Rough figures, taken from calculations and perturbed at random.

The approximate HSE06 E<sub>b</sub> for Fermi level at the host's own trapped hole's level (isolated defects minus complex) for Mg on Ti's site next to Nb on Ti's site in tetragonal SrTiO3 (I4/mcm) (remark: sensitive to the host's soft mode; the perfect host can distort, which the reference lacks; the host may rearrange around Mg_Ti–Nb_Ti(+1); the host may rearrange around Mg_Ti(0)) is about -0.14 eV.
Approximate HSE06 E<sub>b</sub> for E<sub>F</sub> at the CBM (isolated defects minus complex) for the P<sub>Te</sub>–P<sub>Te</sub> center in CdTe: about -0.36 eV.
The valence-band offset (first layer minus the second layer) that approximate dielectric-dependent hybrid with spin–orbit coupling assigns to SrSnO3/Ca0.5Pb0.5SnO3 on SrSnO3(001) is about -1.37 eV.
The approximate HSE06 with spin–orbit coupling prediction for the valence-band offset (first layer minus the second layer) of MgSe/MgS0.8125Te0.1875 on MgSe(001) is about -0.36 eV.
With the approximate r2SCAN functional, the minimum segregation energy for the Rh(Zn) alloy at 450 K works out to about -0.3 eV.
For the E<sub>b</sub> for neutral pair from neutral constituents (isolated defects minus complex) of the O<sub>i</sub>–Sc<sub>Si</sub> center in 4H-SiC, approximate HSE06 yields 1.37 eV.
If you need the metastable charge-state transition level (+/2+) under the CBM for the Ge<sub>Al</sub>–F<sub>O</sub> center in alpha-Al<sub>2</sub>O<sub>3</sub>, approximate HSE06 gives about 3.6 eV.
Within the approximate HSE06 approximation, the impurity energy at the interface relative to the Ge interior for Cl_i at the Ge/Si(110) heterointerface (1.59×10¹⁴ per cm²) (remark: another sort of site lies lower) takes the value about 0.03 eV.
With the approximate r2SCAN functional, the E<sub>b</sub> for (Ca<sub>Hf</sub>-N<sub>O</sub>)<sup>3-</sup> formed from Ca<sub>Hf</sub><sup>2-</sup> + N<sub>O</sub><sup>-</sup> (isolated defects minus complex) for the N<sub>O</sub>–Ca<sub>Hf</sub> center in m-HfO<sub>2</sub> works out to about -1.0 eV.
Here the donor ionization energy (0/+) for the H<sub>i</sub>–V<sub>Ca</sub> center in CaF<sub>2</sub> (#225) (remark: the host may rearrange around v_Ca–H_i(+1)) is given by approximate HSE06 as about 8.18 eV.
The predicted three-dimensional migration energy for vacancy-mediated Mn diffusion on the Ni sublattice in fluorite-type NiSi<sub>2</sub> (#225) (remark: The final single points moved r2SCAN's barrier by +0.35 eV, so it depends on the k-points, or on which electronic state a run finds; In r2SCAN the search met a form with two or more host atoms on other elements' sites, 1.5 eV under the path's top; The r2SCAN search in 96 sites also met a path whose top is at only about 3.0 eV), using approximate r2SCAN, is about 3.61 eV.
The entry for As- or P-site N at the In<sub>0.5</sub>Ga<sub>0.5</sub>P-on-GaAs(001) interface (1.56×10¹⁴ per cm²) records the approximate r2SCAN band offset shift (In<sub>0.5</sub>Ga<sub>0.5</sub>P − GaAs) as about 0.01 eV.
The approximate r2SCAN (VASP, on a learned potential's structure, mesh ang: 32) number for the mean segregation energy ΔE<sub>seg</sub> per point defect of the carbon-decorated Σ11(113) boundary in iridium (interstitial site no. 1, supercell of 2 base cells) is about -1.0 eV.
